Surrogate-model predictions

[ML-HSE06 hybrid DFT] carbon (Fd-3m, No. 227), Bi at a substitutional site next to Mg at a substitutional site: Eb (neutral pair from neutral constituents, > 0 is attractive) = 6.17 eV
[estimated HSE06 hybrid DFT] germanium, C at a substitutional site next to N at an interstitial site: Eb (C_Ge⁰ + Nᵢ⁰ → (C_Ge-Nᵢ)⁰, > 0 is attractive) = 0.98 eV
[ML-predicted HSE06 hybrid DFT] Cu2O (Pn-3m), F on O's site next to Li on Cu's site: Eb (F_O⁻ + Li_Cu⁰ → (F_O-Li_Cu)⁻, > 0 is attractive) = 0.17 eV
[ML-estimated HSE06 hybrid DFT] beta-gallium oxide, Mg substitutional on Ga next to C at an interstitial site: Eb (neutral pair from neutral constituents, > 0 is attractive) = 3.28 eV
[estimated HSE06 hybrid DFT] α-quartz silica, Li substitutional on Si next to a Zn substitutional on Si: Eb (Li_Si³⁻ + Zn_Si²⁻ → (Li_Si-Zn_Si)⁵⁻, > 0 is attractive) = -3.04 eV
[estimated HSE06 hybrid DFT] zircon-type hafnium silicate, Fe substitutional on Hf next to a W substitutional on Hf: Eb (Fe_Hf⁻ + W_Hf⁺ → (Fe_Hf-W_Hf)⁰, > 0 is attractive) = 0.45 eV
[estimated HSE06 hybrid DFT] cubic Sc2O3 (Ia-3), Cl on O's site next to interstitial F: Eb (Cl_O⁰ + Fᵢ⁻ → (Cl_O-Fᵢ)⁻, > 0 is attractive) = 0.6 eV
[ML-estimated HSE06 hybrid DFT] silicon, Ag at a substitutional site next to As at a substitutional site: Eb (neutral pair from neutral constituents, > 0 is attractive) = 1.42 eV
[ML-HSE06 hybrid DFT] HfO2 (Pca21), I on O's site next to interstitial Fe: Eb (I_O⁺ + Feᵢ⁺ → (I_O-Feᵢ)²⁺, > 0 is attractive) = 0.07 eV
[estimated HSE06 hybrid DFT] 4H-SiC (P63mc), Sb on Si's site next to interstitial N: Eb (Sb_Si⁺ + Nᵢ⁺ → (Sb_Si-Nᵢ)²⁺, > 0 is attractive) = -0.75 eV
[ML-estimated HSE06 hybrid DFT] 2H-MoS2 (P63/mmc), Al on Mo's site next to Ti on Mo's site: Eb (Al_Mo⁻ + Ti_Mo⁰ → (Al_Mo-Ti_Mo)⁻, > 0 is attractive) = 0.2 eV
[estimated HSE06 hybrid DFT] 2H-tungsten diselenide, Be substitutional on W next to a Ga substitutional on Se: Eb (Be_W⁰ + Ga_Se⁰ → (Be_W-Ga_Se)⁰, > 0 is attractive) = 1.57 eV